Estimated by a model fitted to DFT

Ni3B (001) [Pnma] deposited on Nb (100) [Im-3m] was studied in ML-estimated r²SCAN+rVV10, where its work per unit area to separate the interface into two free surfaces equals 5.3 J/m^2. P63/mmc Sr(0001) on I-42d CdSnAs2(110) was studied in ML-estimated r²SCAN+rVV10 (remark: this method failed a lab check: work of separation), where its work per unit area to separate the interface into two free surfaces equals 1.6 J/m^2. Within ML-estimated r²SCAN+rVV10, Mg (10-11) [P6_3/mmc] deposited on Xe (110) [Fm-3m] (remark: this method failed a lab check: work of separation) is found to have a work per unit area to separate the interface into two free surfaces of 0.1 J/m^2. Within ML-estimated r²SCAN+rVV10, Zr3Ge (100) [P4_2/n] deposited on Mo3Si (100) [Pm-3n] is found to have a work per unit area to separate the interface into two free surfaces of 4.1 J/m^2. Within ML-estimated r²SCAN+rVV10, the interface between Ni (111) and HfGeO4 (001) (scheelite type) (remark: this method failed a lab check: a work of adhesion's change between two substrates) is found to have a reversible work per unit area to separate the interface into two free surfaces of 1.3 J/m^2. Nb3Sn (110) [Pm-3n] deposited on Sb2Te (0001) [P-3m1] was studied in ML-estimated r²SCAN+rVV10, where its work per unit area to separate the interface into two free surfaces equals 3.1 J/m^2. Within ML-estimated r²SCAN+rVV10, Ir (100) [Fm-3m] deposited on ScSb (100) [Fm-3m] is found to have a work per unit area to separate the interface into two free surfaces of 3.4 J/m^2. Within ML-estimated r²SCAN+rVV10, LuNiSb (100) [F-43m] deposited on KMgF3 (100) [Pm-3m] is found to have a work per unit area to separate the interface into two free surfaces of 0.6 J/m^2. Within ML-estimated r²SCAN+rVV10, YB12 (111) [Fm-3m] deposited on MgH2 (101) [P4_2/mnm] (remark: this method failed a lab check: work of separation) is found to have a work per unit area to separate the interface into two free surfaces of 2.7 J/m^2. Pm-3m YAg(100) on Fm-3m SrPo(100) was studied in ML-estimated r²SCAN+rVV10 (remark: this method failed a lab check: work of separation), where its work per unit area to separate the interface into two free surfaces equals 0.9 J/m^2. P-6m2 TaN(11-20) on P4/mmm NbRu(110) was studied in ML-estimated r²SCAN+rVV10, where its work per unit area to separate the interface into two free surfaces equals 4.4 J/m^2. Within ML-estimated r²SCAN+rVV10, BaF2 (110) [Fm-3m] deposited on DyNiSb (100) [F-43m] is found to have a work per unit area to separate the interface into two free surfaces of 0.9 J/m^2.